Output of a DFT surrogate for real and hypothetical materials:

When the junction between Hg0.5625Zn0.1875Cd0.25S0.75Se0.25 and MgS on a (110) GaSb substrate is calculated with ML-HSE06 with spin–orbit coupling (remark: this method failed a lab check), the VBO (Hg0.5625Zn0.1875Cd0.25S0.75Se0.25 − MgS) is 1.17 eV.
When the (210) surface of TlGdIr2O6 in Pmc21 is calculated with ML-DFT (r2SCAN), the ionization potential (IP) is 4.57 eV.
We ran ML-r²SCAN+U on Li3FeO3 in P2_1/c (at 300 K) and found that its isotopically pure lattice thermal conductivity is 6.9 W/mK.
When an amorphous SiO2–HfO2 dielectric stack whose beryllium oxide interlayer contains 10.9×10¹⁴ cations per square centimetre is calculated with ML-DFT (r2SCAN) (remark: a learned potential made the glass; this method failed a lab check; the HfO2 is largely crystalline), the threshold voltage shift is 0.054 V.